Crystal, Symmetry, Method, Average electron effective mass [m₀]
Al(TeO3)F, "P21/c, #14", ML-r2SCAN meta-GGA, 1.4
Na2HfS3, Fddd, ML-r2SCAN meta-GGA, 0.8
Dy3Sc2Ga3O12, "P1, #1", ML-r2SCAN meta-GGA, 0.5
Rb2Li8Fe2PtI2O18, C2/c, ML-r2SCAN meta-GGA, 8
Rb8PdPt3Br4Cl12, "Amm2, #38", ML-r2SCAN+rVV10, 1.7
Sr(NH3)(H5BN)2, "P21/c, #14", ML-r2SCAN+rVV10, 1.3
Tl3VCl8, R-3m, ML-r2SCAN+U+rVV10, 2.7
ZnMnWO6, "P42nm, #102", ML-r2SCAN+U, 1.4
Y2ZnNiSe5, "Cmc21, #36", ML-r2SCAN+rVV10, 1.6
Ba3ScRhO6, "R-3c, #167", ML-r2SCAN meta-GGA, 4
Pa2H26C16Cl8O3, "P1, #1", ML-r2SCAN+rVV10, 48
Li3LaN2, P-3m1, ML-r2SCAN meta-GGA, 0.6
C3H14Cl5N, Cc, ML-r2SCAN+rVV10, 1.2
K2NaCrH6, "P-1, #2", ML-r2SCAN meta-GGA, 1.1
Li2ZrO3, "C2/m, #12", ML-r2SCAN meta-GGA, 1.0
AlTePCrO3·9H2O, "P21, #4", ML-r2SCAN+rVV10, 9
SnGeSeS, "Pmn21, #31", "ML-r2SCAN, over all directions", 0.3
FeBSe3, "Pnma, #62", ML-r2SCAN+rVV10, 2.4
Ba2Sr2P2O, "I4/mmm, #139", ML-r2SCAN+rVV10, 0.3
MgCdSe2, "P-4m2, #115", "ML-r2SCAN+rVV10, without spin-orbit coupling, over all directions", 0.18
MgSi2As2Br2, "R-3m, #166", ML-r2SCAN+rVV10, 0.4
SrZnTi2O6, C2/c, ML-r2SCAN meta-GGA, 4
Ga7BN8, "Cm, #8", ML-r2SCAN meta-GGA, 0.24
Mg2AlWO6, P1, ML-r2SCAN+U, 4
NaNiScCl6, "P-31c, #163", ML-r2SCAN+rVV10, 22
C14H12N2O3W, P-1, ML-r2SCAN+rVV10, 7
Rb3La2InO6, "C2/m, #12", ML-r2SCAN meta-GGA, 0.5
Ir25VO40, "C2, #5", ML-r2SCAN meta-GGA, 5
C7H12N12O4S, "P-1, #2", ML-r2SCAN meta-GGA, 14
Ba3Ra4SrNi8O16, "C2/m, #12", ML-r2SCAN meta-GGA, 7
K3GeB8SeO4, "P21/m, #11", ML-r2SCAN meta-GGA, 0.7
PrCd3P3, "P63/mmc, #194", ML-r2SCAN meta-GGA, 0.5